Approximate values from a learned model for possibly hypothetical materials (not simulated directly):

formula  functional  remark  Schottky barrier to the conduction band [eV]
R-3 Mo3Te4(10-11) on Fdd2 PtF4(010)  ML-r2SCAN+rVV10 with HSE06 band edges  this method failed a lab check  1.04
Y3Ge4 (001)/BaSb2O6 (10-12)  ML-r2SCAN+rVV10 with HSE06 band edges  this method failed a lab check  0.26
V3Sn (100)/GeSb2Te4 (0001), lattice match 2  ML-r2SCAN+rVV10 with HSE06 band edges  this method failed a lab check  0.13
Pd7Se2 (100)/SrSiO3 (10-1)  ML-r2SCAN+rVV10 with HSE06 band edges  this method failed a lab check  2.65
Zr (0001)/CaCO3 (0001)  ML-r2SCAN+rVV10 with HSE06 band edges  this method failed a lab check  2.21
W2C (010)/Li3As (0001)  ML-r2SCAN+rVV10 with HSE06 band edges  this method failed a lab check  -0.01
Ni3B (010)/NbRuSb (110)  ML-r2SCAN+rVV10 with HSE06 band edges  this method failed a lab check  0.43
NiAl (111)/GaGeTe (0001)  ML-r2SCAN+rVV10 with HSE06 band edges  this method failed a lab check  0.35
Pm-3m TiTc(100) on R-3m Sb2Te2Se(0001)  ML-r2SCAN+rVV10 with HSE06 band edges  this method failed a lab check  -0.18
YbIn (100)/Sc2O2S (0001)  ML-r2SCAN+rVV10 with HSE06 band edges  this method failed a lab check  0.36
Nb5Ge3 (110)/SiO2 (101) [P41212]  ML-r2SCAN+rVV10 with HSE06 band edges  this method failed a lab check  2.66
Fm-3m PtSn2(110) on P4mm BaTiO3(100)  ML-r2SCAN+rVV10 with HSE06 band edges  this method failed a lab check  0.21
P-3m1 NiTe2(0001) on I4/mmm Ba2ZrO4(001)  ML-r2SCAN+rVV10 with HSE06 band edges  this method failed a lab check  3.46
Sb2Te (0001)/MgF2 (101)  ML-r2SCAN+rVV10 with HSE06 band edges  this method failed a lab check  3.49
Fe (110)/AlPO4 (0001)  ML-r2SCAN+rVV10 with HSE06 band edges  this method failed a lab check  2.96
ZrSi2 (010)/CuAlTe2 (001)  ML-r2SCAN+rVV10 with HSE06 band edges  this method failed a lab check  1.65
PdGa (111)/FeSi (100)  ML-r2SCAN+rVV10 with HSE06 band edges  this method failed a lab check  0.81
WN (10-10)/Sm2O2Se (01-11)  ML-r2SCAN+rVV10 with HSE06 band edges  this method failed a lab check; 4f levels left out  1.74
MoC (10-10)/Sc2Te3 (001)  ML-r2SCAN+rVV10 with HSE06 band edges  this method failed a lab check  0.25
TaN (11-20) [P-62m]/Na2Te (110)  ML-r2SCAN+rVV10 with HSE06 band edges  this method failed a lab check  1.79
NiAl (110)/Cs2PbCl6 (110), lattice match 2  ML-r2SCAN+rVV10 with HSE06 band edges  this method failed a lab check  -0.07
I41md NbAs(101) on P63cm GdInO3(10-10)  ML-r2SCAN+rVV10 with HSE06 band edges  this method failed a lab check; 4f levels left out  0.26
Fm-3m LaS(100) on P63/m Ge3N4(10-10)  ML-r2SCAN+rVV10 with HSE06 band edges  this method failed a lab check  1.27
Ir (100)/BP (100)  ML-r2SCAN+rVV10 with HSE06 band edges  this method failed a lab check  1.32